Estimates for ideal, clean interfaces

{"compound": "Ni₂B(101) deposited on CdAs₂O₆(101̄1)", "method": "estimated r2SCAN+rVV10", "remark": "this method failed a lab check: work of separation", "work of separation W_sep [J m⁻²]": 1.7}
{"compound": "CuAl(112̄) deposited on WSi₂(101)", "method": "estimated r2SCAN+rVV10", "work of separation W_sep [J m⁻²]": 2.9}